Q: What does ML-r²SCAN+rVV10 give for amorphous tantalum germanium silicon oxide (Ge/(Ta+Ge+Si) = 0.28, Si/(Ta+Ge+Si) = 0.26) (remark: a learned potential made the glass)?
A: The mean bond length is 1.82 Å.

Q: What does ML-DFT (r2SCAN) give for amorphous W-Mo-B (38 at.% Mo and 20 at.% B, balance W) (remark: a learned potential made the glass)?
A: The mean bond length is 2.74 Å.